Estimated by a model fitted to DFT

| formula | functional | work per unit area to separate the interface into two free surfaces [J/m2] |
|---|---|---|
| film of monoclinic Pt5Se4 (001) on cubic TiW (110) [bcc (110)] | estimated r2SCAN+rVV10 | 3.62 |